Values estimated by a neural network for known or invented materials (not first-principles results):

formula & symmetry & system & functional & remark & result \\
\hline
cubic CdS (111)A/rhombohedral NiTiO$_3$ (0001) heterojunction & - & - & ML-r2SCAN+rVV10 with HSE06 band edges & - & barrier height for holes going from CdS to NiTiO$_3$ 0.89 eV \\
LuCuGa$_2$ & Cmcm & - & ML-DFT-r2SCAN & - & estimated band gap 0.00 eV \\
glassy Fe$_{0.78}$W$_{0.06}$B$_{0.16}$ & - & - & ML-DFT-r2SCAN & a learned potential made the glass & material density 8.45 g/cm^3 \\
Ta$_{13}$Sn$_2$Pd$_3$W$_6$ & I4/mmm & - & ML-DFT-r2SCAN & - & shear modulus G 77 GPa \\
monoclinic CuAl (001)/W (110) [Im$\bar{3}$m] stack, fit 2 & - & - & ML-r2SCAN+rVV10 & this method failed a lab check & separation work 4.06 J/m^2 \\
RbScCr$_2$O$_8$ & P$\bar{3}$m1 & - & ML-DFT-r2SCAN & - & incompressibility 33.5 GPa \\
AcTiO$_3$Cl (021) & C2/m & from the bulk band edges & ML-DFT-r2SCAN & - & VBM depth below vacuum 6.89 eV \\
Co$_2$O(CO$_3$)$_2$ & P$\bar{1}$ & - & ML-r2SCAN+U & - & shear modulus G 24.4 GPa \\